Surrogate-model predictions for possibly hypothetical materials:

We ran ML-HSE06 with spin–orbit coupling on Si1−xGex (x = 0.90625)/Si1−xGex (x = 0.96875) grown on Si0.75Ge0.25(110) (remark: this method failed a lab check) and found that its CBM of Si0.03125Ge0.96875 relative to Si0.09375Ge0.90625 is 0.0 eV.

We ran ML-HSE06 with spin–orbit coupling on InAs/Hg0.1875Zn0.5625Mg0.25Se on Zn0.75Cd0.25Se(001) (remark: this method failed a lab check) and found that its CBM of Hg0.1875Zn0.5625Mg0.25Se relative to InAs is 0.5 eV.

We ran ML-HSE06 with spin–orbit coupling on Zn0.9375Cd0.0625S0.125Te0.875/MgS0.25Se0.4375Te0.3125 grown on Ge(110) (remark: this method failed a lab check) and found that its CBM of MgS0.25Se0.4375Te0.3125 relative to Zn0.9375Cd0.0625S0.125Te0.875 is -0.1 eV.

When In0.375Al0.375Ga0.25As0.6875P0.3125/InP grown on InP(001) is calculated with ML-HSE06 with spin–orbit coupling (remark: this method failed a lab check), the CBM of InP relative to In0.375Al0.375Ga0.25As0.6875P0.3125 is -0.2 eV.

We ran ML-HSE06 with spin–orbit coupling on In0.1875Ga0.8125As0.375P0.625/In0.125Ga0.875As0.6875Sb0.3125 grown on GaAs(001) (remark: this method failed a lab check) and found that its CBM of In0.125Ga0.875As0.6875Sb0.3125 relative to In0.1875Ga0.8125As0.375P0.625 is -0.2 eV.

When Si1−xGex (x = 0.90625)/In0.0625Al0.625Ga0.3125As0.9375Sb0.0625 grown on GaAs(001) is calculated with ML-HSE06 with spin–orbit coupling (remark: this method failed a lab check), the CBM of In0.0625Al0.625Ga0.3125As0.9375Sb0.0625 relative to Si0.09375Ge0.90625 is 0.2 eV.

When GaAs0.9375P0.0625/Zn0.8125Cd0.0625Mg0.125Se on Zn0.75Cd0.25Se(001) is calculated with ML-HSE06 with spin–orbit coupling (remark: this method failed a lab check), the CBM of Zn0.8125Cd0.0625Mg0.125Se relative to GaAs0.9375P0.0625 is 0.2 eV.

When AlxGa1−xN (x = 0.75)/InxGa1−xN (x = 0.25) grown on GaN(10−10) is calculated with ML-HSE06 with spin–orbit coupling (remark: this method failed a lab check), the CBM of In0.25Ga0.75N relative to Al0.75Ga0.25N is -1.3 eV.

We ran ML-HSE06 with spin–orbit coupling on In0.8125Al0.1875As/In0.125Al0.875P on Ge(001) (remark: this method failed a lab check) and found that its CBM of In0.125Al0.875P relative to In0.8125Al0.1875As is 0.1 eV.

When InxGa1−xAs (x = 0.0625)/Al0.9375Ga0.0625As0.9375Sb0.0625 grown on GaAs0.5P0.5(110) is calculated with ML-HSE06 with spin–orbit coupling (remark: this method failed a lab check), the CBM of Al0.9375Ga0.0625As0.9375Sb0.0625 relative to In0.0625Ga0.9375As is -0.2 eV.

When MgS1−xTex (x = 0.125)/InAs1−xPx (x = 0.8125) grown on InP(110) is calculated with ML-HSE06 with spin–orbit coupling (remark: this method failed a lab check), the CBM of InAs0.1875P0.8125 relative to MgS0.875Te0.125 is -0.8 eV.

We ran ML-HSE06 with spin–orbit coupling on In0.5Ga0.5As0.9375P0.0625/GaSb grown on InAs0.25P0.75(001) (remark: this method failed a lab check) and found that its CBM of GaSb relative to In0.5Ga0.5As0.9375P0.0625 is 0.9 eV.

When Si/Si1−xGex (x = 0.25) grown on Si0.5Ge0.5(001) is calculated with ML-HSE06 with spin–orbit coupling (remark: this method failed a lab check), the CBM of Si0.75Ge0.25 relative to Si is 0.2 eV.

We ran ML-HSE06 with spin–orbit coupling on AlxGa1−xSb (x = 0.375)/ZnxMg1−xSe (x = 0.875) grown on GaAs(001) (remark: this method failed a lab check) and found that its CBM of Zn0.875Mg0.125Se relative to Al0.375Ga0.625Sb is 0.0 eV.

When Al0.9375Ga0.0625As0.1875Sb0.8125/InP grown on GaP0.5Sb0.5(001) is calculated with ML-HSE06 with spin–orbit coupling (remark: this method failed a lab check), the CBM of InP relative to Al0.9375Ga0.0625As0.1875Sb0.8125 is -0.4 eV.

When GaAs/Si1−xGex (x = 0.46875) grown on Ge(001) is calculated with ML-HSE06 with spin–orbit coupling (remark: this method failed a lab check), the CBM of Si0.53125Ge0.46875 relative to GaAs is -0.3 eV.